Surrogate-model predictions

* monoclinic HfO2, 1NN complex of Mo occupying one Hf site with W at a site normally held by Hf: ML-estimated HSE06 defect-pair binding energy for Mo_Hf(-1) + W_Hf(-1) → Mo_Hf–W_Hf(-2) 0.02 eV
* HfZrO4 (Pc), W_Hf-K_i pair, an ordered alloy: estimated HSE06 (remark: shallow levels aren't counted) energy of the -2/-3 transition below the conduction band bottom 0.51 eV
* β-Ga2O3, Ga interstitial next to the Li_Ga substitutional defect: ML-HSE06 binding energy (positive if they attract) (Li_Ga(-1) + Ga_i(+3) → Li_Ga–Ga_i(+2)) 3.26 eV
* CaF2 (Fm-3m), single F vacancy next to one Zr atom in place of a host Ca atom: ML-estimated HSE06 binding energy with pair and constituents neutral 0.87 eV
* 2H-MoS2 (P63/mmc), Cl_S-Sn_Mo complex: surrogate HSE06 (remark: shallow levels aren't counted) transition level for 0/-1 relative to the VBM 0.16 eV
* zincite (ZnO), nearest-neighbor pair of a silicon atom occupying an oxygen site and fluorine in place of one oxygen atom: ML-estimated HSE06 (remark: shallow levels aren't counted) distance of the +5/+3 level below the conduction band 2.43 eV
* zinc-blende GaAs, complex of a Nb_Ga substitution and Si substituting for As: ML-predicted HSE06 binding energy associated with Nb_Ga(+1) + Si_As(-1) → Nb_Ga–Si_As(0) 0.47 eV
* silicon, nearest-neighbor pair of a Pd atom occupying a Si site and an O_Si substitution: ML-HSE06 binding energy with the Fermi level at the valence band's top 1.27 eV
* 4H-SiC, Bi substituting for Si paired with F in place of one C atom: ML-HSE06 complex binding energy with E_F at the conduction band's bottom 2.39 eV
* hexagonal GaN, single Cd atom replacing Ga with P at a site normally held by Ga as its nearest neighbour: ML-predicted HSE06 complex binding energy for total charge +1 1.18 eV
* α-quartz SiO2, extra Na atom between lattice sites as a nearest neighbour of substitutional As on the Si site: surrogate HSE06 binding energy (attraction positive) for As_Si(-1) + Na_i(+1) → As_Si–Na_i(0) 1.65 eV
* ZnTe (F-43m), Ru atom at an interstitial site carrying total charge +1, zinc-blende: estimated HSE06 migration barrier 0.79 eV